Surrogate-model predictions

crystal  symmetry  case  method  rate-limiting migration barrier [eV]
ZnO  P63mc  N migration by the vacancy mechanism, wurtzite, on O's site, paired with a vacancy of O, charge -1  estimated r2SCAN  2.68